Estimates for ideal, clean interfaces

We ran surrogate r²SCAN+rVV10 on CoPt(001) (P4/mmm) grown on Pd(111) (Fm$\bar{3}$m) and found that its ideal work of separation is 3.96 J/m2.
We ran surrogate r²SCAN+rVV10 on PtSi(011) (Pnma) grown on Be$_2$C(111) (Fm$\bar{3}$m) (remark: this method failed a lab check: work of separation) and found that its ideal work of separation is 1.35 J/m2.
We ran surrogate r²SCAN+rVV10 on GaAs(110) (F$\bar{4}$3m) grown on AlF$_3$(11$\bar{2}$0) (R$\bar{3}$c) and found that its ideal work of separation is 0.52 J/m2.
We ran surrogate r²SCAN+rVV10 on Ba$_3$W$_2$O$_9$(01$\bar{1}$2) (R$\bar{3}$c) grown on HfO$_2$(110) (Pca2$_1$) and found that its ideal work of separation is 0.99 J/m2.
We ran surrogate r²SCAN+rVV10 on R-3m Ti5Al2C3(0001) on Fm-3m HfB12(111) and found that its ideal work of separation is 8.38 J/m2.
We ran surrogate r²SCAN+rVV10 on Ti$_3$Ge(110) (I$\bar{4}$) grown on MoB$_2$(10$\bar{1}$1) (R$\bar{3}$m) and found that its ideal work of separation is 4.14 J/m2.
When Y$_3$TaO$_7$(010) (C222$_1$) grown on CaWO$_4$(001) (I4$_1$/a) is calculated with surrogate r²SCAN+rVV10, the ideal work of separation is 1.46 J/m2.
We ran surrogate r²SCAN+rVV10 on C2/m AlNbO4(110) on F-43m TaRuSb(110) and found that its ideal work of separation is 1.66 J/m2.
We ran surrogate r²SCAN+rVV10 on SrMg(110) (Pm$\bar{3}$m) grown on SiC(110) (F$\bar{4}$3m) (remark: this method failed a lab check: work of separation) and found that its ideal work of separation is 2.14 J/m2.
When Ni$_3$Si(110) (Pm$\bar{3}$m) grown on Co(0001) (P6$_3$/mmc) is calculated with surrogate r²SCAN+rVV10, the ideal work of separation is 4.15 J/m2.
When TaIrTe$_4$(001) (Pmn2$_1$) grown on Sr$_3$GaN$_3$(0001) (P6$_3$/m) is calculated with surrogate r²SCAN+rVV10 (remark: this method failed a lab check: work of separation), the ideal work of separation is 0.55 J/m2.
When P63/mmc Ru(10-10) on Cmcm ScGe2(021) is calculated with surrogate r²SCAN+rVV10, the ideal work of separation is 3.88 J/m2.
When TbMg(100) (Pm$\bar{3}$m) grown on ZnCN$_2$(110) (I$\bar{4}$2d) is calculated with surrogate r²SCAN+rVV10 (remark: this method failed a lab check: work of separation), the ideal work of separation is 2.07 J/m2.
We ran surrogate r²SCAN+rVV10 on MgIn$_2$S$_4$(100) (Fd$\bar{3}$m) grown on In$_2$S$_3$(001) (I4$_1$/amd) and found that its ideal work of separation is 0.38 J/m2.
When P42/nmc Nb4O5(201) on R-3 CrI3(0001) is calculated with surrogate r²SCAN+rVV10 (remark: this method failed a lab check: work of separation), the ideal work of separation is 0.65 J/m2.
When Tb(10$\bar{1}$0) (P6$_3$/mmc) grown on PtGe$_2$(010) (Pnnm) is calculated with surrogate r²SCAN+rVV10, the ideal work of separation is 3.11 J/m2.
We ran surrogate r²SCAN+rVV10 on tetragonal K2PtCl4(201)/cubic Cs2PtCl6(100) and found that its ideal work of separation is 0.27 J/m2.
We ran surrogate r²SCAN+rVV10 on Co$_2$MnSi(111) (Fm$\bar{3}$m) grown on Ti$_3$O(0001) (P$\bar{3}$1c) and found that its ideal work of separation is 4.82 J/m2.
When Pnma PtSi(101) on Im-3m Fe(110) is calculated with surrogate r²SCAN+rVV10, the ideal work of separation is 3.84 J/m2.
When SrV$_2$O$_6$(100) (Pnma) grown on NdCuS$_2$(001) (P2$_1$/c) is calculated with surrogate r²SCAN+rVV10, the ideal work of separation is 0.73 J/m2.
We ran surrogate r²SCAN+rVV10 on Cmcm HfGe2(021) on P21/c Ca3WO6(010) (remark: this method failed a lab check: work of separation) and found that its ideal work of separation is 1.03 J/m2.
When Nb$_3$Al$_2$C(100) (P4$_1$32) grown on LaTe(100) (Fm$\bar{3}$m) is calculated with surrogate r²SCAN+rVV10, the ideal work of separation is 1.7 J/m2.
We ran surrogate r²SCAN+rVV10 on SrCl$_2$(110) (Fm$\bar{3}$m) grown on Ba$_2$ZnSb$_2$(010) (Ibam) and found that its ideal work of separation is 0.41 J/m2.
We ran surrogate r²SCAN+rVV10 on TiSe(10$\bar{1}$0) (P6$_3$/mmc) grown on FeF$_2$(110) (P4$_2$/mnm) (remark: this method failed a lab check: work of separation) and found that its ideal work of separation is 1.59 J/m2.